A fitted model's guesses for possibly hypothetical materials (not first-principles results):

ML-r²SCAN run on Ru solute in Co at 700 K finished: GB segregation free energy = -0.2 eV
ML-r²SCAN run on P solute in Cu at 550 K finished: GB segregation free energy = -0.9 eV
ML-r²SCAN run on Ir solute in Au at 600 K finished: GB segregation free energy = -0.1 eV
ML-r²SCAN run on Bi in Ni at 500 K finished: GB segregation free energy = -1.2 eV